Estimated by a model fitted to DFT

compound & symmetry & case & method & remark & result \\
\hline
baddeleyite-type HfO2 & - & complex of bromine on the oxygen site and indium substituting for hafnium & ML-HSE06 & shallow levels aren't counted & +4/+2 ionization level above the VBM 0.27 eV \\
Hf0.5Zr0.5O2 in hafnia's polar orthorhombic form, with Hf and Zr in alternate (001) planes & - & Fe replacing a Hf atom paired with Li in place of one Hf atom & ML-predicted HSE06 & - & binding energy (Fermi level at the host's own trapped hole's level) 0.38 eV \\
CuAu-I ordered InGaAs2 & P-4m2 & complex of Be substituting for Ga and Sr substituting for Ga, an ordered alloy & ML-predicted HSE06 & - & stabilization energy of the pair in Be_Ga(-1) + Sr_Ga(-1) → Be_Ga–Sr_Ga(-2) -0.06 eV \\
Cu2O & Pn-3m & 1NN complex of B substituting for Cu with the Cd_Cu substitutional defect & ML-estimated HSE06 & shallow levels aren't counted & transition level below conduction band (0/-1) 0.02 eV \\
wurtzite AlN & P63mc & nearest-neighbour configuration of the Mn_i defect and a single O atom replacing N & ML-predicted HSE06 & shallow levels aren't counted & 0/-1 charge-state transition energy above the VBM 5.09 eV \\
β-Ga2O3 & - & tellurium on the oxygen site next to a V_Ga vacancy & ML-HSE06 & shallow levels aren't counted & ε(+1/0) above the valence band maximum 2.51 eV \\
β-Si3N4 & - & nearest-neighbour configuration of a single Se atom replacing N and substitutional P on the Si site & ML-HSE06 & - & binding energy with pair and constituents neutral 3.67 eV \\
TiO2 & - & +1 state of Cr interstitial, rutile & estimated r2SCAN & - & kinetic barrier to long-range diffusion 1.04 eV \\
4H-SiC & - & Pt_C substitution next to Sc at a Si site & ML-estimated HSE06 & - & binding energy of the neutral pair 2.32 eV \\
YOF & - & mobile interstitial Mn [0], rhombohedral & estimated r2SCAN & - & migration barrier 1.14 eV \\
molybdenite (MoS2) & P63/mmc & In occupying one Mo site directly beside substitutional Sc on the Mo site & ML-estimated HSE06 & - & binding energy evaluated at the valence band's top 0.02 eV \\
diamond & - & vacancy-assisted Au on C sites (with V_C) [-1] & surrogate r2SCAN & - & migration barrier 8.32 eV \\
hexagonal La2O3 & - & I on O's site next to Zn on La's site & ML-estimated HSE06 & - & energy released by the reaction I_O(-1) + Zn_La(-1) → I_O–Zn_La(-2) 1.73 eV \\
bulk 2H-WS2 & - & Re occupying one W site and Ti substituting for W on neighbouring sites & ML-predicted HSE06 & - & stabilization energy of the pair in Re_W(+1) + Ti_W(-1) → Re_W–Ti_W(0) 0.54 eV \\
monoclinic ZrO2 & - & complex of a Sr atom occupying a Zr site and an extra, interstitial Cu atom & surrogate HSE06 & shallow levels aren't counted & thermodynamic charge transition level (-1/-3) from the valence band 4.89 eV \\
Si2N2O & Cmc21 & Cl atom occupying a N site paired with a Na_i interstitial & estimated HSE06 & shallow levels aren't counted & +3/+1 charge-state transition energy above the VBM 2.77 eV \\